These calculated values have been blurred a little, so none is exact

According to approximate HSE06, the first-neighbour pair formed by the La_Al substitutional defect and Hf on the Al sublattice in α-Al2O3 has a pair binding energy at total charge 0 of 0.93 eV.

According to approximate HSE06, the Y-on-Al substitution immediately neighbouring an empty N lattice site in wurtzite AlN has a binding energy (attraction positive) for Y_Al(0) + v_N(+1) → Y_Al–v_N(+1) of 1.05 eV.

According to approximate HSE06, the nearest-neighbour configuration of the C_i defect and an extra C atom between lattice sites in diamond cubic Si (space group Fd-3m) has a binding energy (positive if they attract) (C_i(-1) + C_i(0) → C_i–C_i(-1)) of 2.5 eV.

According to approximate HSE06, a nearest-neighbor pair of interstitial F and substitutional Cl on the C sublattice in 4H-SiC has a reaction energy gain for Cl_C(0) + F_i(-1) → Cl_C–F_i(-1) of 1.03 eV.

According to approximate HSE06, the F-on-O substitution as a nearest neighbour of C at a site normally held by O in monoclinic HfO2 (space group P21/c) (remark: C_O–F_O(+7) has rearranged away from the named sites; C_O–F_O(+7) may not be converged; the host may rearrange around C_O(+6); C_O(+6) may not be converged) has an equilibrium binding energy at the host's own trapped hole's level of -1.45 eV.

At the approximate HSE06 level, the F_i defect with an empty Ge lattice site as its nearest neighbour in germanium shows a neutral binding energy of 2.05 eV.

At the approximate HSE06 level, a boron atom occupying a silicon site next to a Ti_Hf substitution in HfSiO4 (space group I41/amd) shows a binding energy for B_Si(-1) + Ti_Hf(-1) → B_Si–Ti_Hf(-2) of -0.25 eV.

At the approximate HSE06 level, Y on Zr's site next to a vacancy of O in baddeleyite (ZrO2) shows a Fermi-level-dependent binding energy at the conduction band's bottom of -0.25 eV.